Properties predicted by machine learning for possibly hypothetical materials (not first-principles results).

| Compound | Theory | Remark | Energy of formation ΔEf [eV/atom] |
|---|---|---|---|
| amorphous strontium aluminum titanium boron oxide (Sr0.34Al0.27Ti0.23B0.16O1.445) | ML-r2SCAN+rVV10 | a learned potential made the glass | -3.2 |
| amorphous Si57Na43 oxide | ML-r2SCAN+rVV10 | a learned potential made the glass | -2.7 |
| amorphous LaYAlON (22.9 at.% La, 12.1 at.% Y, 8.2 at.% Al, 40.9 at.% O and 15.9 at.% N) | ML-r2SCAN+rVV10 | a learned potential made the glass | -3.0 |
| amorphous Te-S-P-Si (20 at.% S, 15 at.% P and 14 at.% Si, balance Te) | ML-r2SCAN+rVV10 | a learned potential made the glass | -0.1 |
| amorphous B-Co-Ni-H (30 at.% Co, 27 at.% Ni and 10 at.% H, balance B, 2.965 g/cc) | ML-r2SCAN+rVV10 | a learned potential made the glass | 0.2 |
| amorphous Ag3Ti2S5 | ML-r2SCAN+rVV10 | a learned potential made the glass | -0.7 |
| amorphous Te-Se-Sb (41 at.% Se and 15 at.% Sb, balance Te) | ML-r2SCAN+rVV10 | a learned potential made the glass | 0.0 |
| amorphous hafnium aluminum magnesium oxide (Hf0.75Al0.19Mg0.06O1.845) | ML-r2SCAN+rVV10 | a learned potential made the glass | -3.6 |
| amorphous germanium gallium oxide (Ge0.5Ga0.5O1.75) | ML-r2SCAN+rVV10 | a learned potential made the glass | -1.8 |
| Fe-Co-B glass (34 at.% Co and 7 at.% B, balance Fe) | ML-r2SCAN meta-GGA | a learned potential made the glass | 0.1 |
| amorphous Se-As-In (27 at.% As and 15 at.% In, balance Se) | ML-r2SCAN+rVV10 | a learned potential made the glass | -0.2 |
| Co-Fe-B glass (35 at.% Fe and 24 at.% B, balance Co) | ML-r2SCAN meta-GGA | a learned potential made the glass | 0.0 |
| Co-Ni-Mo glass (37 at.% Ni and 9 at.% Mo, balance Co) | ML-r2SCAN meta-GGA | a learned potential made the glass | 0.1 |
| amorphous barium tungsten gallium oxide (Ba0.53W0.4Ga0.07O1.835) | ML-r2SCAN+rVV10 | a learned potential made the glass | -2.8 |
| Ni-Zr-B glass (16 at.% Zr and 9 at.% B, balance Ni) | ML-r2SCAN meta-GGA | a learned potential made the glass | -0.2 |
| amorphous silicon hafnium strontium oxide (Si0.56Hf0.23Sr0.21O1.79) | ML-r2SCAN+rVV10 | a learned potential made the glass | -3.2 |
| amorphous Hf89Lu11 oxynitride with 50% N | ML-r2SCAN+rVV10 | a learned potential made the glass | -2.7 |
| amorphous Sb24Te56S20 | ML-r2SCAN+rVV10 | a learned potential made the glass | 0.0 |
| amorphous P-Co-B-Nb (29 at.% Co, 12 at.% B and 10 at.% Nb, balance P) | ML-r2SCAN meta-GGA | a learned potential made the glass | -0.3 |
| amorphous Si65B18Na17 oxide | ML-r2SCAN+rVV10 | a learned potential made the glass | -2.8 |
| amorphous Fe41Co29Nb12Si18 | ML-r2SCAN meta-GGA | a learned potential made the glass | -0.1 |
| amorphous Al83Si10B7 oxide | ML-r2SCAN+rVV10 | a learned potential made the glass | -3.1 |
| Fe-Co-B-Si glass (35 at.% Co, 14 at.% B and 7 at.% Si, balance Fe) | ML-r2SCAN meta-GGA | a learned potential made the glass | 0.0 |
| Mo-Al-W glass (20 at.% Al and 18 at.% W, balance Mo) | ML-r2SCAN meta-GGA | a learned potential made the glass | 0.2 |
| amorphous TaLaON (28.3 at.% Ta, 3.1 at.% La, 54.9 at.% O and 13.7 at.% N) | ML-r2SCAN+rVV10 | a learned potential made the glass | -2.8 |
| amorphous ZrHfAlSrON (20 at.% Zr, 11.3 at.% Hf, 4.5 at.% Al, 1.9 at.% Sr, 44.2 at.% O and 18.1 at.% N) | ML-r2SCAN+rVV10 | a learned potential made the glass | -3.0 |
| amorphous Ge37P9S54 | ML-r2SCAN+rVV10 | a learned potential made the glass | -0.2 |
| amorphous Se-Sb-Ag (14 at.% Sb and 10 at.% Ag, balance Se) | ML-r2SCAN+rVV10 | a learned potential made the glass | 0.0 |
| amorphous silicon boron zinc potassium oxide (Si0.37B0.29Zn0.19K0.15O1.44) | ML-r2SCAN+rVV10 | a learned potential made the glass | -2.6 |
| amorphous titanium yttrium lead oxide (Ti0.78Y0.11Pb0.11O1.835) | ML-r2SCAN+rVV10 | a learned potential made the glass | -3.2 |
| amorphous TiAlON (23.6 at.% Ti, 13.2 at.% Al, 55.6 at.% O and 7.6 at.% N) | ML-r2SCAN+rVV10 | a learned potential made the glass | -3.0 |
| amorphous Ge14Se50S36 | ML-r2SCAN+rVV10 | a learned potential made the glass | 0.0 |